1. Ba13V14O42 (No. 2): ML-HSE estimated E_g 1.54 eV
2. K2CdO2 (No. 60): ML-HSE estimated E_g 2.67 eV
3. C26H30O19 (No. 5): ML-HSE estimated E_g 4.55 eV
4. C8H16N4S2 (No. 2): ML-evGW0 estimated E_g 6.06 eV
5. H10C7N8O4 (No. 1): ML-HSE06+D3 estimated E_g 3.49 eV
6. Cs2Tl2PdSn2Te9 (No. 132): ML-HSE06 with spin-orbit coupling estimated E_g 0.77 eV
7. La4BiW5O24 (No. 1): ML-HSE estimated E_g 1.72 eV
8. K2MgHgF6 (No. 225): ML-DD-RSH-CAM with spin-orbit coupling estimated E_g 8.42 eV
9. Na2TcI6 (No. 148): ML-HSE estimated E_g 1.86 eV
10. La10Se2S3O30 (No. 215): ML-DD-r2SCANH with spin-orbit coupling estimated E_g 5.95 eV
11. BaReOs3Si4 (No. 11): ML-HSE estimated E_g 0.00 eV
12. CsMgZnFe2AgF12 (No. 4): ML-HSE estimated E_g 3.62 eV
13. Sr5Sn2Sb6 (No. 55): ML-HSE estimated E_g 0.24 eV
14. Ba3Y2O7 (I4/mmm): ML-HSE estimated E_g 0.00 eV
15. Mg4HgMn11Te16 (No. 121): ML-HSEsol estimated E_g 2.28 eV
16. Sr4Ga2CoSbO11 (No. 14): ML-HSE estimated E_g 2.96 eV
17. Cu3RhPu3S8 (No. 166): ML-HSE estimated E_g 0.00 eV
18. Sr12LaSb7O32 (No. 1): ML-HSE estimated E_g 4.31 eV
19. Lu2Cu6Si3Ag5Sn (No. 47): ML-HSE estimated E_g 0.00 eV
20. Ba2Si4TeN6 (No. 36): ML-HSE estimated E_g 3.18 eV
21. Pd2VSe4 (No. 12): ML-HSE estimated E_g 0.00 eV
22. V4CrSiP4O24 (No. 6): ML-HSE estimated E_g 1.76 eV
23. C6H6Li2O6 (No. 26): ML-HSE estimated E_g 5.06 eV
24. TlF3·H2O (No. 12): ML-HSE estimated E_g 3.88 eV